# Machine-learning estimates for possibly hypothetical materials

formula & method & remark & valence-band edge of Ca$_{0.5}$Pb$_{0.5}$SnO$_{3}$ above that of Ba$_{0.5}$Pb$_{0.5}$Zr$_{0.75}$Hf$_{0.25}$O$_{3}$ [eV] \\
\hline
Pb$_{0.5}$Ca$_{0.5}$SnO$_{3}$/Ba$_{0.5}$Pb$_{0.5}$Zr$_{0.75}$Hf$_{0.25}$O$_{3}$, (001) orientation, at the in-plane lattice constant of Ba$_{0.5}$Sr$_{0.5}$HfO$_{3}$ & an ML model of a dielectric-dependent hybrid+SOC & this method failed a lab check & 0.06 \\